Compound & Symmetry & Theory & Remark & Result \\
\hline
HfTe2–WSe2 monolayer interface & - & ML-r2SCAN+rVV10 with HSE06 band edges & this method failed a lab check & Schottky barrier height for electrons 1.35 eV \\
Pt3Ga on AlN(10-10) & - & ML-r2SCAN meta-GGA & - & interfacial energy γ 1.75 J/m² \\
VNi4P2 & P42/mnm & ML-r2SCAN meta-GGA & - & Drude plasma energy ħΩ_p 2.28 eV \\
Cu6Sn5 (110)/Ca3WO6 (001) junction & - & ML-r2SCAN+rVV10 & this method failed a lab check & separation work 1.10 J/m² \\